Machine-learning estimates, not calculations

{"compound": "V-ended vanadium diboride (0001)/magnesium(0001) interface", "method": "ML-predicted r²SCAN+rVV10", "remark": "this method has passed no lab check, and failed one on pairs that react", "ideal work of separation (W_sep) [J/m^2]": 2.9}
{"compound": "P6_3/mmc tungsten diselenide (0001)/F-43m aluminum arsenide (100)", "method": "ML-predicted r²SCAN+rVV10", "separation work [J/m^2]": 0.4}
{"compound": "P4/mcc niobium tetratelluride (110)/I4/mmm indium(110)", "method": "ML-predicted r²SCAN+rVV10", "separation work [J/m^2]": 0.7}
{"compound": "I4_1md niobium phosphide (001)/Pnma distrontium silicide (100)", "method": "ML-predicted r²SCAN+rVV10", "remark": "this method failed a lab check: work of separation", "separation work [J/m^2]": 2.2}
{"compound": "P-6m2 tungsten mononitride (10-10)/P-3m1 zirconium ditelluride (0001)", "method": "ML-predicted r²SCAN+rVV10", "separation work [J/m^2]": 0.4}
{"compound": "corundum-type indium oxide (01−12)/hafnium(0001) interface", "method": "ML-predicted r²SCAN+rVV10", "remark": "this method failed a lab check: a work of adhesion's change between two substrates", "ideal work of separation (W_sep) [J/m^2]": 4.9}
{"compound": "Pm-3m LiTl(110)/P4_132 Ta3Al2C(110)", "method": "ML-predicted r²SCAN+rVV10", "separation work [J/m^2]": 2.2}
{"compound": "Pa-3 ruthenium ditelluride (110)/P-62m sodium peroxide (10-10)", "method": "ML-predicted r²SCAN+rVV10", "separation work [J/m^2]": 1.1}
{"compound": "Pm-3m LaCd(100)/P-4m2 AlInP2(001) [zincblende (100)]", "method": "ML-predicted r²SCAN+rVV10", "remark": "this method failed a lab check: work of separation", "separation work [J/m^2]": 2.4}
{"compound": "P6/mmm titanium diboride (10-11)/Imma BaAg2(011)", "method": "ML-predicted r²SCAN+rVV10", "separation work [J/m^2]": 1.6}
{"compound": "P-3m1 SrZn2As2(10-11) on I-42d ZnCN2(110)", "method": "ML-predicted r²SCAN+rVV10", "separation work [J/m^2]": 0.5}
{"compound": "P-42_1c tetrapalladium sulfide (110)/I-42d zinc germanium arsenide (100)", "method": "ML-predicted r²SCAN+rVV10", "remark": "this method failed a lab check: work of separation", "separation work [J/m^2]": 2.5}
{"compound": "P6_3/mcm Sc5Si3(10-10)/Pm-3m TmAu(110)", "method": "ML-predicted r²SCAN+rVV10", "separation work [J/m^2]": 2.4}
{"compound": "Pm-3m YPd3(110) on P4/mmm TiAl(110)", "method": "ML-predicted r²SCAN+rVV10", "separation work [J/m^2]": 3.8}
{"compound": "Cmcm BaPdS2(110)/R-3c aluminum fluoride (01-12)", "method": "ML-predicted r²SCAN+rVV10", "separation work [J/m^2]": 0.3}
{"compound": "Fm-3m Ni(111) on I-42m Cu2HgSiTe4(001)", "method": "ML-predicted r²SCAN+rVV10", "remark": "this method failed a lab check: work of separation", "separation work [J/m^2]": 1.7}
{"compound": "Pm-3m barium stannate (100)/Pm-3m cesium bromide (110)", "method": "ML-predicted r²SCAN+rVV10", "separation work [J/m^2]": 0.7}
{"compound": "P21/m ZrTe3(10-1) on Fm-3m Rh(111)", "method": "ML-predicted r²SCAN+rVV10", "separation work [J/m^2]": 2.2}
{"compound": "Pnma dicobalt silicide (100)/R3m Sb2TeSe2(0001)", "method": "ML-predicted r²SCAN+rVV10", "remark": "this method failed a lab check: work of separation", "separation work [J/m^2]": 1.9}
{"compound": "R-3m RbLuO2(10-14) on R-3m RbTbSe2(10-14)", "method": "ML-predicted r²SCAN+rVV10", "separation work [J/m^2]": 0.6}
{"compound": "Cmc21 Bi2GeO5(110) on Cmc21 ZrGeTe4(010)", "method": "ML-predicted r²SCAN+rVV10", "separation work [J/m^2]": 0.3}
{"compound": "P-3m1 magnesium chloride (0001)/R-3m KErTe2(10-14)", "method": "ML-predicted r²SCAN+rVV10", "separation work [J/m^2]": 0.2}
{"compound": "F-43m Li2AgSb(100)/Pnma dicalcium germanide (100)", "method": "ML-predicted r²SCAN+rVV10", "separation work [J/m^2]": 1.4}
{"compound": "Im-3m tungsten(100)/Fm-3m calcium telluride (100)", "method": "ML-predicted r²SCAN+rVV10", "remark": "this method failed a lab check: work of separation", "separation work [J/m^2]": 1.8}